Q: What does ML-r2SCAN with HSE06's shift give for glassy Se0.59P0.22Sb0.19 (remark: a learned potential made the glass; this method failed a lab check)?
A: The estimated band gap energy by the Tauc method is 1.49 eV.

Q: What does ML-DFT-r2SCAN give for Cr2Co2Ge2C [Fm-3m]?
A: The α_V/3 at 300 K is 11.7 10⁻⁶/K.